Estimates, from a fitted model

Columns: ML-estimated band-gap energy [eV]; ML-estimated Debye temperature Θ_D [kelvins]
Ag6Te3WO12 2.9 192
Cs2Cd3(Al4O7)4 5.4 497
Cs8SiSb4 1.0 107
AlTlTe2 1.3 153
MnP2 (manganese diphosphide) 0.38 709
La4Sb2PdS10 1.5 259
Cu1.85Ni0.15O 2.4 202
KSb(NO4)2 3.8 261
BeGeAg2S4 2.9 287
Ba0.06Sr0.94Cl2 7.5 239
P21/c TbSeI 2.6 161
RbLa0.92Er0.08Te2 2.5 163
KSrY3S6 2.9 300
Pb0.58Hg0.42Te 0.37 134
Cs2.76Rb0.24Sb2Br9 2.5 128
FeRb4C3O5 3.0 234
V2Bi4S11 0.8 203
PRhSe 1.1 432
Mg2GeS4 3.2 375
Sr3In2Cl2O5 3.7 336
Se0.94Zn0.06 1.7 160
BiSI0.07Cl0.93 1.8 163
TbOF 6.4 405
Cs2AgBi0.16Sb0.84Br6 (Fm-3m, cubic) 2.1 139